Estimates from a network trained on simulations.

[ML-r2SCAN+rVV10] Ho7Ta3 in Cmce, no. 64, (001) facet: surface energy σ = 1.35 J/m2
[ML-r2SCAN+rVV10 with HSE06 band edges] P4/mmm MnAl(001) contact to Pbam PbZrO3(011) (remark: this method failed a lab check): n-type SBH = 0.76 eV
[ML-r2SCAN+U] CaLaAgCrO6 in P1: mh* = 5.4 m0
[ML-HSE06 + SOC] Si/In0.4375Al0.125Ga0.4375P on Si0.75Ge0.25(001) (remark: this method failed a lab check): ΔEc (second layer relative to the first layer) = 0.57 eV
[ML-DFT-r2SCAN] C14H12S6 in C2/c, no. 15: ion-clamped dielectric constant (r²SCAN) = 3.66
[ML-DFT-r2SCAN] crystalline TaZrC2 deposited on ZrO2 (remark: a learned potential made the glass; this method failed a lab check): effective workfunction Φ_eff = 3.87 eV
[ML-DFT-r2SCAN] Al4Ga2S8Se2Zn in I-42m, no. 121: static relative permittivity = 7.9
[ML-r2SCAN+rVV10] AsMgY in I4/mmm, no. 139: G-modulus = 52 GPa